Estimated by a model fitted to DFT

* m-zirconia, Ti_Zr–P_O: estimated hybrid DFT (HSE06) (remark: shallow levels aren't counted) ε(-1/-2) − Ev 4.2 eV